Predictions of a model fitted to DFT (not calculations)

| crystal | symmetry | case | theory | result |
|---|---|---|---|---|
| ZnSrO2 | R-3m | temp. 300 K | ML-r2SCAN+U | phonon thermal conductivity of the isotopically pure crystal 9 W m⁻¹ K⁻¹ |
| Zn2Cu3B3Pb4S12 | P21/c | - | ML-r2SCAN+rVV10 | isotopically pure average lattice thermal conductivity at 300 K (r2SCAN, BTE) 0.6 W m⁻¹ K⁻¹ |
| KSiB2PS5 | Pna21 | - | ML-r2SCAN+rVV10 | isotopically pure average lattice thermal conductivity at 300 K (r2SCAN, BTE) 0.9 W m⁻¹ K⁻¹ |
| GaBiO3 | C2/c | at 300 K | ML-r2SCAN | phonon thermal conductivity of the isotopically pure crystal 2.2 W m⁻¹ K⁻¹ |
| AlCdAgHgS4 | Pmn21 | - | ML-r2SCAN | isotopically pure average lattice thermal conductivity at 300 K (r2SCAN, BTE) 0.8 W m⁻¹ K⁻¹ |
| Tl2O3 | Pbcn | temp. 300 K | ML-r2SCAN | phonon thermal conductivity of the isotopically pure crystal 4 W m⁻¹ K⁻¹ |
| Cu3Mg10Ca5O18 | P31m | temperature: 300 | ML-r2SCAN | isotopically pure average lattice thermal conductivity at 300 K (r2SCAN, BTE) 6 W m⁻¹ K⁻¹ |
| Ga3Sr3SbSi2O14 | P321 | temp. 300 K | ML-r2SCAN | phonon thermal conductivity of the isotopically pure crystal 1.8 W m⁻¹ K⁻¹ |
| NdKCl4 | P4/mmm | temperature: 300 | ML-r2SCAN+rVV10 | isotopically pure average lattice thermal conductivity at 300 K (r2SCAN, BTE) 1.8 W m⁻¹ K⁻¹ |
| YAsSe4 | P-1 | - | ML-r2SCAN+rVV10 | isotopically pure average lattice thermal conductivity at 300 K (r2SCAN, BTE) 1.4 W m⁻¹ K⁻¹ |
| HgAs | P21/c | temperature: 300 | ML-r2SCAN | isotopically pure average lattice thermal conductivity at 300 K (r2SCAN, BTE) 1.0 W m⁻¹ K⁻¹ |
| GaGeCN | R3m | at 300 K | ML-r2SCAN | phonon thermal conductivity of the isotopically pure crystal 194 W m⁻¹ K⁻¹ |
| FeSiAsP | Pnma | at 300 K | ML-r2SCAN+rVV10 | phonon thermal conductivity of the isotopically pure crystal 32 W m⁻¹ K⁻¹ |
| VTaDy2Sr4O12 | P21/c | temp. 300 K | ML-r2SCAN | phonon thermal conductivity of the isotopically pure crystal 1.8 W m⁻¹ K⁻¹ |
| AlSbO4 | P21/c | at 300 K | ML-r2SCAN | phonon thermal conductivity of the isotopically pure crystal 27 W m⁻¹ K⁻¹ |
| SnInCuSe4 | I-4 | temp. 300 K | ML-r2SCAN+rVV10 | phonon thermal conductivity of the isotopically pure crystal 5 W m⁻¹ K⁻¹ |